BaCu2Si (R3m) by ML-r²SCAN → interband ε2 (5 eV) 5.64
P63/mmc LaSeF (10-10)/Pm-3m CsPbBr3 (100) by ML-r²SCAN+rVV10 → interface dipole -0.13 eV
LiCa2Co4Ni2B6 (P63mc) by ML-r²SCAN → elastic constant (C44) 64.8 GPa
SrCF4 (I4/m) by ML-r²SCAN → volume 13.6 Å³/atom
Lu7YO12 (I212121) by ML-r²SCAN → minimum lattice thermal conductivity 1.07 W/(m K)
Ga2Al17 (R-3m) by ML-r²SCAN → least unscreened plasma energy over polarisations 8.52 eV
ZrMg7 (I4/mmm) by ML-r²SCAN → elastic constant (C33) 69 GPa
Fm-3m KI (100)/Fm-3m Na2Te (111), fit 2 by ML-r²SCAN+rVV10 → interface dipole 0.01 eV
CeMgNiGe2 (R-3) by ML-r²SCAN → interband ε2 (0.5 eV) 40.2
Ba3CdP2Cl2 (Cm) by ML-r²SCAN+rVV10 shifted to the HSE06 gap → refractive index at 589 nm 2.76
Ni4In2O7 (P63/mmc) by ML-r²SCAN → hole Frohlich coupling 3.17
LiGdP2S6 (P-1) by ML-r²SCAN shifted to the HSE06 gap → refractive index at long wavelengths 2.33
Ta3Al3CdCu7O14 (P-3m1) by ML-r²SCAN+U → elastic constant (C33) 376 GPa
TiTaNiAu (P4mm) by ML-r²SCAN → least unscreened plasma energy over polarisations 3.19 eV
VSi2O6 (P-1) by ML-r²SCAN+U → log moment slope with log volume 0.19
Ca2La2Al4PtAu4 (P63mc) by ML-r²SCAN → interband ε2 (5 eV) 7.06
Fe3CF5 (C2/c) by ML-r²SCAN → bulk over shear modulus 2.69
Y2Pt3AlGe4 (P3m1) by ML-r²SCAN → unscreened plasma energy of free electrons 4.25 eV
lanthanum scandate (10-10) surface (P63/mmc) by ML-r²SCAN → estimated gap at face 3.41 eV
PaSbO4 (Pna21) by ML-r²SCAN → cohesive energy 6.21 eV/atom
Y5MgSc5NiPt (P4/mmm) by ML-r²SCAN → spin polarisation at Fermi level 5 %
TlAg23S8F8 (P1) by ML-r²SCAN with spin–orbit coupling → valence spin splitting coefficient α 0.1653 eV Å
HfZrPd (I4mm) by ML-r²SCAN → permittivity at 633 nm (ε1) -2.6
InAl4Se7 (Pmn21) by ML-r²SCAN+rVV10 shifted to the HSE06 gap → refractive index at long wavelengths 2.54